Machine-learning estimates, not calculations

Within surrogate r²SCAN+rVV10, P4/mbm Ta3B2(100) on I4/mmm VNi3(101) is found to have a work of separation W_sep of 6 J m⁻².